A fitted model's guesses for materials that may not exist (not calculations).

1. HgY2Se4 (space group Fd-3m): ML-HSE06 estimated energy gap 0.73 eV
2. MnCuP6 (space group C2/m): ML-HSE06 estimated energy gap 0.00 eV
3. KAgBaBr4 (space group P2_1/m): ML-HSE06 estimated energy gap 4.17 eV
4. Zr7SnO15 (space group P21): ML-HSE06 estimated energy gap 3.38 eV